Estimated by a model fitted to DFT

With ML-estimated r2SCAN, we obtain for Au migration by the interstitial mechanism in BAs in F-43m (zinc-blende, charge -1) a migration barrier of 1.22 eV. Calculations on vacancy-mediated Bi diffusion in Ni in Fm-3m (fcc, on Ni's site, paired with a vacancy of Ni) with estimated r2SCAN yield a kinetic barrier to long-range diffusion of 1.44 eV. With estimated r2SCAN, we obtain for Mo interstitial with charge +4 in bulk 2H-WS2 a migration barrier of 1.54 eV. Calculations on interstitial S diffusion in LaAlO3 in R-3c (rhombohedral, charge +2) with ML-estimated r2SCAN yield a kinetic barrier to long-range diffusion of 1.45 eV. With ML-r2SCAN, we obtain for Nb on Be moving with a neighbouring V_Be carrying total charge -1 in wurtzite BeO a migration barrier of 2.57 eV. Calculations on La migration by the interstitial mechanism in YF3 in Pnma (orthorhombic, charge +3) with surrogate HSE06 yield an activation energy for migration of 2.03 eV. With surrogate r2SCAN, we obtain for mobile interstitial H in the +1 charge state in In2O3 (bixbyite) a migration barrier of 0.77 eV. With estimated r2SCAN, we obtain for S migration by the vacancy mechanism in ZnTe in F-43m (zinc-blende, on Te's site, paired with a vacancy of Te, charge 0) a long-range migration barrier of 1.92 eV. Calculations on interstitial As, q = +5 in SrTiO3 in I4/mcm (tetragonal) with ML-HSE06 yield a migration barrier of 1.88 eV. Calculations on S_i, q = -2 in Y3Al5O12 (garnet) with ML-predicted r2SCAN yield a kinetic barrier to long-range diffusion of 0.94 eV. With ML-r2SCAN, we obtain for As migration by the interstitial mechanism in C in Fd-3m (diamond-cubic, charge 0) a migration barrier of 3.07 eV. With estimated HSE06, we obtain for Fe(i), q = 0 in quartz-type GeO2 a migration barrier of 0.35 eV. Calculations on interstitial Ca carrying total charge +2 in InGaZnO4 in P2/m (ordered crystalline) with estimated r2SCAN yield a migration barrier of 1.1 eV. With ML-r2SCAN, we obtain for interstitial S with charge +2 in wurtzite GaN a migration energy of 1.27 eV. With ML-r2SCAN, we obtain for the +2 state of Fe_Si + V_Si complex in SiC (4H) a migration barrier of 5.63 eV. With ML-predicted r2SCAN, we obtain for Sn_Ag–V_Ag pair in Ag in Fm-3m (fcc) a rate-limiting migration barrier of 0.61 eV. Calculations on interstitially diffusing Cu in the -1 charge state in SiO2 (α-quartz) with estimated r2SCAN yield a kinetic barrier to long-range diffusion of 0.2 eV. Calculations on interstitially diffusing Si in charge state -2 in ZrO2 (monoclinic) with ML-estimated HSE06 yield a migration barrier of 2.02 eV. Calculations on the Sr_Zn-V_Zn pair, q = -2 in ZnS in F-43m (zinc-blende) with ML-predicted HSE06 yield an energy barrier for diffusion (excluding formation) of 1.87 eV. Calculations on Br_O with a neighbouring V_O, q = +1 in SnO (tetragonal) with ML-r2SCAN yield a rate-limiting migration barrier of 2.07 eV. Calculations on Re_Cd + V_Cd complex carrying total charge -2 in CdTe (zinc-blende) with ML-predicted r2SCAN yield a migration barrier of 1.55 eV. With ML-predicted r2SCAN, we obtain for the Pd interstitial carrying total charge +2 in ZrSiO4 in I41/amd (zircon-type) an activation energy for migration of 0.81 eV. With ML-estimated HSE06, we obtain for diffusing Ag interstitials with charge +2 in Ga2O3 (β-phase) a migration barrier of 0.33 eV. Calculations on the Sn interstitial in charge state +4 in ZnSe in F-43m (zinc-blende) with ML-predicted HSE06 yield an activation energy for migration of 1.64 eV. With ML-estimated r2SCAN, we obtain for interstitially diffusing F carrying total charge -1 in TiO2 in I41/amd (anatase) an activation energy for migration of 0.58 eV. Calculations on Ti interstitial carrying total charge +2 in rhombohedral YOF with surrogate HSE06 yield a migration enthalpy of 1.58 eV. With ML-predicted r2SCAN, we obtain for the N interstitial in the +3 charge state in polar orthorhombic HfO2 an energy barrier for diffusion (excluding formation) of 0.89 eV. With ML-r2SCAN, we obtain for B migration by the interstitial mechanism in GaP in F-43m (zinc-blende, charge 0) an activation energy for migration of 0.88 eV. With ML-r2SCAN, we obtain for vacancy-assisted Be on W sites (with V_W) in bcc W a rate-limiting migration barrier of 1.76 eV. With ML-predicted r2SCAN, we obtain for He migration by the interstitial mechanism in Au in Fm-3m (fcc) a hopping barrier for long-range diffusion of 0.17 eV. With ML-HSE06, we obtain for Cl migration by the interstitial mechanism in MgO in Fm-3m (rock-salt, charge +3) a migration barrier of 2.61 eV. Calculations on Mo hopping via vacancies in TaN in P-6m2 (WC-type, on N's site, paired with a vacancy of N) with surrogate r2SCAN yield an energy barrier for diffusion (excluding formation) of 4.84 eV.